Learned estimates of DFT results for known or invented materials

Task: estimate the ML-r2SCAN meta-GGA result for the (001) surface of FeRu [P4/mmm].
Answer: electron work function 4.25 eV